crystal; space group; case; theory; remark; E(0/+1) - E_VBM [eV]
Al5InN6; #215; N vacancy defect; ML-DD-RSH-CAM; further charges may be stable; 4.29
Rb2AgNbS4; #70; substitutional W impurity at the Nb site; ML-r2SCAN+rVV10 with HSE06 band edges; further charges may be stable; 1.84
ScBN2; Pmc21; Be on B's site; ML-HSE; further charges may be stable; 0.25
La2MgZnTe5; #36; substitutional Sn impurity at the La site; ML-HSE; further charges may be stable; 0.27
WMoS4; Cmm2; S on Mo's site; ML-HSE; further charges may be stable; 0.07
β-NaFeO2-type cadmium germanium nitride; -; substitutional Sb impurity at the Ge site; ML-r2SCAN with HSE06 band edges; further charges may be stable; 2.21
SrS3O9; #4; substitutional Br impurity at the S site; ML-HSE; further charges may be stable; 2.19
TlTaV2O8; #62; substitutional Mg impurity at the vanadium site; ML-HSE; further charges may be stable; 1.48
InSc2N3; #36; In vacancy defect; ML-HSE; further charges may be stable; 1.11
Y2CuGe2O8; #8; Ge vacancy defect; ML-HSE; further charges may be stable; 1.20
K6W3O8(SeO3)4; #84; Se vacancy defect; ML-r2SCAN with HSE06 band edges; further charges may be stable; 1.48
indium monoxide; #160; substitutional Cl impurity at the O site; ML-r2SCAN+rVV10 with HSE06 band edges; further charges may be stable; 1.21